Pd₃Al [P1̄] was studied in ML-r2SCAN, where its daylight through a 10 nm film equals 25.6 %.

Within ML-r²SCAN+rVV10 shifted to the HSE06 gap, PtSi₂S₆ [R3] is found to have an onset of direct absorption at 1 per μm of 2.39 eV.